Surrogate-model predictions for known or invented materials.

Cl3CsMg (space group P63/mmc) was studied in ML-r2SCAN+rVV10, where its average phonon frequency equals 157 cm^-1.
Within ML-r²SCAN, Al4AuNi5 (space group P4/mmm) is found to have an average phonon frequency of 223 cm^-1.
F8K3Ti (space group Cmcm) was studied in ML-r²SCAN, where its average phonon frequency equals 234 cm^-1.
Within ML-r2SCAN+U, Al4Cr2O9 (space group P-3c1) is found to have an average phonon frequency of 476 cm^-1.
Cu(SbH3)2Br (space group C2/c) was studied in ML-r2SCAN+rVV10, where its average phonon frequency equals 699 cm^-1.
As2O9 (space group P-1) was studied in ML-r2SCAN+rVV10, where its average phonon frequency equals 436 cm^-1.
SrHfN2 (space group Pnma) was studied in ML-r²SCAN, where its average phonon frequency equals 305 cm^-1.
Within ML-r2SCAN+rVV10, Au3Bi2PSb2Sr4 (space group P-1) is found to have an average phonon frequency of 104 cm^-1.
LiMoO4Rb (space group Cc) was studied in ML-r²SCAN, where its average phonon frequency equals 353 cm^-1.
Within ML-r2SCAN+rVV10, Ba3SiSn2Te3 (space group P21/c) is found to have an average phonon frequency of 103 cm^-1.
CaGa4O12Sb2 (space group I4/m) was studied in ML-r²SCAN, where its average phonon frequency equals 390 cm^-1.
BaMg2Se3 (space group P-3m1) was studied in ML-r²SCAN, where its average phonon frequency equals 137 cm^-1.
Within ML-r2SCAN+rVV10, In2SiTe (space group I-42d) is found to have an average phonon frequency of 154 cm^-1.
SrSc(BO3)2 (space group R-3) was studied in ML-r²SCAN, where its average phonon frequency equals 460 cm^-1.
Within ML-r²SCAN, Ga2Ge4In3PdSn2 (space group Fm-3m) is found to have an average phonon frequency of 108 cm^-1.
Cr3NiO24P6Te2 (space group P1) was studied in ML-r²SCAN, where its average phonon frequency equals 486 cm^-1.
CrMoO6P2 (space group R3) was studied in ML-r2SCAN+U, where its average phonon frequency equals 454 cm^-1.
Within ML-r²SCAN, MgNd2Zn2 (space group P4/mbm) is found to have an average phonon frequency of 118 cm^-1.
Within ML-r2SCAN+U, O8RuTi3 (space group P2/m) is found to have an average phonon frequency of 385 cm^-1.
RbMn4Br9 (space group Cmme) was studied in ML-r2SCAN+U+rVV10, where its average phonon frequency equals 110 cm^-1.
DyNdO3 (space group Pnma) was studied in ML-r²SCAN, where its average phonon frequency equals 283 cm^-1.
GeIn2NiO6 (space group R3) was studied in ML-r2SCAN+U, where its average phonon frequency equals 361 cm^-1.
Within ML-r²SCAN, GeO5Sr3 (space group P4/ncc) is found to have an average phonon frequency of 292 cm^-1.
Within ML-r2SCAN+rVV10, S6Sr5 (space group C2/m) is found to have an average phonon frequency of 164 cm^-1.
Mg3AlRhO6 (space group R3m) was studied in ML-r²SCAN, where its average phonon frequency equals 423 cm^-1.
Cu2MgO4 (space group I41/amd) was studied in ML-r²SCAN, where its average phonon frequency equals 391 cm^-1.
Within ML-r2SCAN+rVV10, Hg2TeS (space group P21/m) is found to have an average phonon frequency of 109 cm^-1.
Within ML-r2SCAN+rVV10, O16Te7W (space group R3) is found to have an average phonon frequency of 332 cm^-1.
AuF12Nb2 (space group P-1) was studied in ML-r2SCAN+rVV10, where its average phonon frequency equals 286 cm^-1.
AgO2Sm (space group P21/c) was studied in ML-r²SCAN, where its average phonon frequency equals 245 cm^-1.
Within ML-r²SCAN, InRh2 (space group Fm-3m) is found to have an average phonon frequency of 143 cm^-1.
Ag2C6Ca (space group Fmm2) was studied in ML-r²SCAN, where its average phonon frequency equals 564 cm^-1.